Surrogate-model predictions

[ML-estimated r²SCAN+rVV10] trigonal Ti6O (10-10)/orthorhombic CrB (021): separation work = 6.3 J/m²
[ML-estimated r²SCAN+rVV10] cubic Pd (110)/cubic LaRh2 (110): separation work = 4.3 J/m²
[ML-estimated r²SCAN+rVV10] cubic Ni (100)/orthorhombic Rh2O3 (001) (remark: this method failed a lab check: work of separation): separation work = 3.3 J/m²
[ML-estimated r²SCAN+rVV10] tetragonal Mo3B2 (110)/hexagonal MgTe (10-10) (remark: this method failed a lab check: work of separation): separation work = 1.7 J/m²
[ML-estimated r²SCAN+rVV10] orthorhombic Pd3S (111)/hexagonal WB2 (0001): separation work = 4.4 J/m²
[ML-estimated r²SCAN+rVV10] cubic ScPt (110)/cubic Cu3Au (111): separation work = 2.9 J/m²
[ML-estimated r²SCAN+rVV10] Pm-3m Ti3AlC(111) on Fm-3m Cu(111): separation work = 3.8 J/m²
[ML-estimated r²SCAN+rVV10] cubic PrCd (111)/orthorhombic NdGaO3 (110) (remark: this method failed a lab check: work of separation): separation work = 2 J/m²
[ML-estimated r²SCAN+rVV10] hexagonal CoSn (20-21)/cubic Na2S (111) (remark: this method failed a lab check: work of separation): separation work = 0.4 J/m²
[ML-estimated r²SCAN+rVV10] Pa-3 CuS2(100) on Fdd2 Sr3As4(110) (remark: this method failed a lab check: work of separation): separation work = 1 J/m²
[ML-estimated r²SCAN+rVV10] cubic ZrMo2 (100)/cubic Au (100): separation work = 4.1 J/m²
[ML-estimated r²SCAN+rVV10] TiAl (101) deposited on Zr-terminated SrZrO3 (010) (remark: this method failed a lab check: a work of adhesion's change between two substrates): ideal work of separation (W_sep) = 1.6 J/m²